Learned estimates of DFT results (not calculations).

Calculations on Mn7Zn4Ga5 (space group P4mm) with ML-r2SCAN, quasi-harmonic to first order yield a r²SCAN orientation-averaged coefficient of linear thermal expansion at 300 K of 19.5 10⁻⁶/K.